Machine-learning estimates, not calculations

Q: What does ML-predicted r2SCAN+rVV10 give for MnGa (001) [P4/mmm] grown on GaSe (0001) [P-6m2] (remark: this method failed a lab check: work of separation)?
A: The work of separation is 0.98 J/m².

Task: estimate the ML-predicted r2SCAN+rVV10 result for P63/mmc La(0001) on Im-3m K(110).
Answer: work of separation 0.62 J/m²

Q: What does ML-predicted r2SCAN+rVV10 give for MgAl2O4 (111) [Fd-3m] grown on Al4C3 (0001) [R-3m]?
A: The work of separation is 1.88 J/m².

Task: estimate the ML-predicted r2SCAN+rVV10 result for P4/nmm WO3(001) on P-3m1 AgScSe2(10-12).
Answer: work of separation 0.44 J/m²